| formula | symmetry | functional | result |
|---|---|---|---|
| C4H16In2N2S7Sb2 | C2/c | ML-r2SCANh | electronic permittivity 3.98 |
| BaCa5P4 | No. 218 | ML-r2SCAN meta-GGA | electronic permittivity 6.77 |
| ZnB2S4 | P21 | ML-r2SCAN meta-GGA | electronic permittivity by r2SCAN 5.79 |
| Rb2Te3O7 | C2 | ML-r2SCAN meta-GGA | electronic permittivity 3.33 |
| SiS | No. 166 | ML-HSE06 hybrid DFT | electronic permittivity 7.55 |
| YAgSnS4 | No. 74 | ML-r2SCAN meta-GGA | electronic permittivity by r2SCAN 7.50 |
| RbHoSe2 | Pnma | ML-r2SCAN meta-GGA | electronic permittivity by r2SCAN 4.89 |
| AgYTe2 | P-3m1 | ML-r2SCAN and r2SCAN+rVV10 | electronic permittivity 10.6 |
| LaNbCl3F3 | P4/n | ML-r2SCAN and r2SCAN+rVV10 | electronic permittivity 3.34 |
| DyBO3 | P-1 | ML-r2SCAN meta-GGA | electronic permittivity 3.39 |
| Y3BiO6 | No. 148 | ML-HSE06 hybrid DFT | electronic permittivity 4.16 |
| CrThO4(IO3)2 | No. 19 | ML-r2SCAN and HSE06 | electronic permittivity 3.74 |
| KRbS2O7 | P-1 | ML-r2SCAN meta-GGA | electronic permittivity by r2SCAN 2.22 |
| Dy18SiB3N9O20 | No. 63 | ML-HSE06 hybrid DFT | electronic permittivity 4.34 |
| TiFe2P2PbO10 | No. 9 | ML-HSE06 hybrid DFT | electronic permittivity 3.85 |
| Sr4MnO6 | No. 9 | ML-r2SCAN meta-GGA | electronic permittivity 4.29 |
| Zn4In2P3I5 | No. 38 | ML-r2SCAN meta-GGA | electronic permittivity by r2SCAN 6.16 |
| Ca3InAs3 | No. 62 | ML-HSE06 hybrid DFT | electronic permittivity 9.1 |
| Li2Zn2Ge5O13 | No. 12 | ML-r2SCAN meta-GGA | electronic permittivity by r2SCAN 3.53 |
| C11H18O3S2 | No. 5 | ML-r2SCAN meta-GGA | electronic permittivity by r2SCAN 2.59 |
| BiInF6 | No. 31 | ML-r2SCAN meta-GGA | electronic permittivity by r2SCAN 2.68 |
| TiSnO3 | No. 87 | ML-r2SCANh | electronic permittivity 5.36 |
| Ca2VPdO4 | No. 3 | ML-r2SCAN meta-GGA | electronic permittivity by r2SCAN 8.3 |
| Ga2AsTe | P-3m1 | ML-HSE06 hybrid DFT | electronic permittivity 9.1 |